formula & space group & method & hole mass (in the ab plane) [m_e] \\
\hline
Sn3Co2ZnCu6S12 & I-4 & ML-r2SCAN meta-GGA & 1.22 \\
Ag2Sr2TeSeCl2 & P4mm & ML-r2SCAN meta-GGA & 0.49 \\
Al2Mg3Se6 & R3 & ML-r2SCAN+rVV10 & 3.8 \\
PrAl3C3 & P63/mmc & ML-r2SCAN meta-GGA & 0.82 \\
V3TaCs3TeSe9 & R3m & ML-r2SCAN+rVV10 & 3.5 \\
Pb3AsO4I3 & P63/m & ML-r2SCAN+rVV10 & 2.37 \\
Au3K2CsSb2 & R-3m & ML-r2SCAN+rVV10 & 0.60 \\
SeO3 & P6322 & ML-r2SCAN meta-GGA & 5.4 \\
SrNaF4 & I4/mcm & ML-r2SCAN meta-GGA & 9.3 \\
Au(BF4)F & P4/n & ML-r2SCAN meta-GGA & 8.8 \\
LaGeNbO6 & P-31c & ML-r2SCAN meta-GGA & 3.5 \\
Ca2AlNbO6 & I4/m & ML-r2SCAN meta-GGA & 2.33 \\
LaNaS2 & R-3m & ML-r2SCAN meta-GGA & 2.31 \\
K2TiO6H6 & P-3 & ML-r2SCAN+rVV10 & 8.0 \\
RhSeBr & P3m1 & ML-r2SCAN+rVV10 & 1.56 \\
SnInHgF6 & P42nm & ML-r2SCAN meta-GGA & 1.66 \\